We used a machine-learned model to estimate what the named method would give for every value below; these are not calculations or measurements. Some random noise has been added.

The predicted bulk-to-interface segregation energy for a single Be atom replacing Ge at the interface that Ge(110) forms with HfGe (remark: an idealized interface), using ML-r2SCAN meta-GGA, is -0.16 eV.
System: Zn on a host lattice site located at the Si(100)/Ta2C boundary (remark: an idealized interface); functional: ML-r2SCAN meta-GGA; interface segregation energy: -1.95 eV.
If you need the pair binding energy for a pair of adjacent defects in 1L-MoSe2 comprising Cl substituting for Se and substitutional S on the Se site (remark: all defects neutral), ML-HSE06 hybrid DFT gives 0.7 eV.
In the ML-HSE06 hybrid DFT description of Ca on Ge's site next to interstitial Ru in diamond-cubic Ge (Fd-3m), the association energy for neutral defects (> 0 is attractive) is 1.94 eV.
Our ML-r2SCAN meta-GGA estimate of the work of adhesion (energy per area to part the interface into relaxed surfaces, leaving the impurity where the energy is lower) for an interface holding 9.4e14 atoms/cm² of H between AgMg(110) and IrO2(100) (remark: not checked against measurements) is 2.5 J/m^2.
Within the ML-r2SCAN meta-GGA approximation, the relaxed separation work (lower of the values for leaving the impurity on the film or on the substrate) for HfSi2(101) coated with Al(111), with 9.4 atoms/nm² of F at the boundary (remark: not checked against measurements) takes the value 1.1 J/m^2.
ML-r2SCAN meta-GGA interfacial segregation energy for a single H interstitial at the interface between NbIr and SiGe(100) (remark: an idealized interface): -1.19 eV.
Estimated interfacial segregation energy (energy at the preferred interface site, taking the semiconductor interior as zero) for substitutional Ga at the Si(111) face beneath a layer of Ti5Sn3 (remark: an idealized interface) (ML-r2SCAN meta-GGA): about -1.15 eV.
The ML-r2SCAN meta-GGA prediction for the interface segregation energy (referenced to the dopant inside the semiconductor, negative if the best interface site attracts it) of an extra vanadium atom between lattice sites at the junction of Ni3Sn4 and Si(100) (remark: an idealized interface) is -2.2 eV.
Going by ML-HSE06 hybrid DFT, the binding energy of the complex (energy released on pairing) for neutral defects for the (As(N)–Nb(B)) defect complex in hexagonal BN should be 1.8 eV.
